Estimates, from a fitted model

ML-estimated total thermal conductivity [W/(cm K)]:
Ni1 Sb3, 0.213
Bi3 Pd1, 0.109
Fe10 Mn6 Sn13, 0.062
WSn2P12, 0.0312
Gd7 O2 Te2, 0.0169
As8 Si3 Zn6, 0.052
Gd2Se7Hf2, 0.0085
Br3 H1 Sn1, 0.0057
B6FeKO11, 0.0483
Br5 Cs1 Cu1 Hg1, 0.00499
Cs2 O5 Ti2 (space group C2/m), 0.0176
Al0.69Si1.31Pt3, 0.125
I3 Mg1 P1, 0.0098
KLaO6Sn2, 0.0413
NaF0.92Cl0.08, 0.082
Co1 Sb1 Y1, 0.0245
Fe2 O7 Si2, 0.075
Rb6 Se7 Si2, 0.0070
As1 Te1 Yb1, 0.0140
In1 Nb1, 0.283
Mg2Ge0.59Si0.41, 0.0396
Cu3NbS3.83Se0.17, 0.0356
NaDyGe, 0.0178
K1 Mo2 O8 Sm1, 0.0266
Ag1 Li1 S1, 0.0116
Ag2 P2 Sn1, 0.091
Zn0.9Mg0.1Se (space group P63mc), 0.0453
F12 K2 O1 Ti3 (space group R-3m), 0.0129
HoV3O9, 0.0285
La2 Na8 O10 Pd1, 0.0206
C1 Mg2, 0.203
Ca3 Ga3 N5, 0.058